Approximate values from a learned model for known or invented materials (not simulated directly)

crystal; method; remark; result
Zr₀.₆Ho₀.₄O₁.₈/4H-SiC gate stack; ML-r2SCAN with hybrid band edges; "a learned potential made the glass; this method failed a lab check; 4f levels left out"; conduction-band offset (Zr₀.₆Ho₀.₄O₁.₈ minus 4H-SiC) 0.29 eV
In₀.₆Si₀.₄O₁.₄₆N₀.₁₆/1L MoSe₂ gate stack; ML-r2SCAN with hybrid band edges; "a learned potential made the glass; this method failed a lab check"; conduction-band offset (In₀.₆Si₀.₄O₁.₄₆N₀.₁₆ minus MoSe₂) -0.32 eV